Surrogate-model predictions

- V6Si5(011) deposited on Au2O3(110): surrogate r²SCAN+rVV10 (remark: this method failed a lab check: work of separation) interface separation energy 5.8 J m⁻²
- Sn(110) deposited on Ti3AlN(110): surrogate r²SCAN+rVV10 interface separation energy 3.5 J m⁻²
- I-42d CuGaSe2(110) on Immm Na2PtO2(001): surrogate r²SCAN+rVV10 interface separation energy 0.4 J m⁻²
- Fm-3m NdTe(100) on F-43m BP(110): surrogate r²SCAN+rVV10 (remark: this method failed a lab check: work of separation) interface separation energy 1.3 J m⁻²
- Fd-3m TiW(100) [bcc (100)] on Fm-3m LaSe(100): surrogate r²SCAN+rVV10 interface separation energy 1.8 J m⁻²
- P6/mmm YSi2(11-20) on Fm-3m HoAs(100): surrogate r²SCAN+rVV10 interface separation energy 1 J m⁻²
- Fm-3m Pd(110) on Fm-3m K2PdCl6(110): surrogate r²SCAN+rVV10 (remark: this method failed a lab check: work of separation) interface separation energy 1.5 J m⁻²
- Ba(110) on SnO2(101) (rutile structure): surrogate r²SCAN+rVV10 (remark: this method failed a lab check: a work of adhesion's change between two substrates) work of interfacial separation per unit area 3.5 J m⁻²